Ag2SiSe2S (space group Cc) was studied in ML-r2SCAN+rVV10, where its crystal density equals 5.21 g/cc.